crystal	symmetry	system	functional	remark	result
LiBiSe2	C2/c	-	ML-r2SCAN+rVV10	-	isotopically pure average lattice thermal conductivity at room temperature (r2SCAN, BTE) 0.99 W/(m K)
BaTeO4	Pbcn	(110) surface	ML-RPBE	-	ΔE_CO* (RPBE) -0.32 eV
Sr4MnN4	P-1	(10-2) surface, from the bulk band edges	ML-r2SCAN	-	valence band maximum below the vacuum level 2.22 eV
CuAuIn2S4	Fmm2	N_S, under the most favorable growth conditions for the defect	ML-r2SCAN with HSE06 band edges	further charges may be stable	midgap formation energy 3.16 eV
CuCoMnCl6	C2	-	ML-r2SCAN+U+rVV10	-	predicted energy band gap 0.62 eV
K2LiGaSiAs3	P2/c	-	ML-HSE06	-	predicted energy band gap 1.88 eV
Nb(110) on a NbFeSb(100) substrate	-	-	ML-r2SCAN+rVV10	this method failed a lab check	ideal work of separation (W_sep) 3.84 J/m^2
PtSi/BP(001) Schottky junction	-	-	ML-r2SCAN with HSE06 band edges	this method failed a lab check	n-type Schottky barrier 1.29 eV
TiGa3(112) contact on Bi4Ge3O12(110)	-	-	ML-r2SCAN+rVV10 with HSE06 band edges	this method failed a lab check	n-type Schottky barrier 1.76 eV
β-(In0.25Ga0.75)2O3/β-(Al0.75In0.25)2O3, coherently strained to (−201)-oriented β-Ga2O3	-	-	an ML model of a dielectric-dependent hybrid with spin–orbit coupling	this method failed a lab check	conduction band offset ΔEc (positive if lower in β-In0.5Ga1.5O3) 1.16 eV
NiAl(110)–CaSnO3(001) interface	-	-	ML-r2SCAN+rVV10 with HSE06 band edges	-	n-type Schottky barrier 0.45 eV
BaSc2Si3O10	P21/m	In_Sc, under the most favorable growth conditions for the defect	ML-r2SCAN with HSE06 band edges	further charges may be stable	midgap formation energy 0.09 eV
LaAgOSe	P-1	-	ML-TASK	-	predicted energy band gap 2.49 eV
Sr0.5Pb0.5Hf0.25Ge0.75O3/YAl0.75In0.25O3, coherently strained to (001)-oriented Sr0.5Pb0.5Hf0.25Ge0.75O3	-	-	an ML model of a dielectric-dependent hybrid with spin–orbit coupling	this method failed a lab check	valence band offset ΔEv (positive if lower in YAl0.75In0.25O3) 0.91 eV
ytterbium orthoaluminate (YbAlO3)	P63cm	-	ML-r2SCAN	-	effective mass (holes) 7.0 m0
Al(PO3NH3)(SO4)	P3	-	ML-r2SCAN	-	average linear thermal expansivity at room temperature 11.6 ppm/K
ordered Sr2Al1.5Ga1.5Ge	C2/c	-	ML-r2SCAN	-	K0 48.0 GPa
RhSbO4	P-1	-	ML-r2SCAN	-	electron band mass 0.89 m0
P-3m1 Ag2BaS2(0001) on R-3m RbLuO2(10-11)	-	-	ML-r2SCAN+rVV10 with HSE06 band edges	-	valence band offset ΔEv (positive if lower in RbLuO2) 1.10 eV
In0.125Al0.8125Ga0.0625N/In0.0625Al0.8125Ga0.125N on AlN(0001)	-	-	ML-HSE06 with spin–orbit coupling	this method failed a lab check	conduction band offset ΔEc (positive if lower in In0.125Al0.8125Ga0.0625N) 0.28 eV
Ra2Bi2S3 (01-12)	R-3m	-	ML-r2SCAN+rVV10	-	WF 3.29 eV
Ta7NbW4	Immm	-	ML-r2SCAN+rVV10	-	formation energy -0.06 eV/atom
LaIr5/AlN(0001) Schottky junction	-	-	ML-r2SCAN with HSE06 band edges	this method failed a lab check	n-type Schottky barrier 3.01 eV
amorphous Ge46Ga9S45	-	-	ML-r2SCAN+D3	a learned potential made the glass	per-atom formation energy -0.21 eV/atom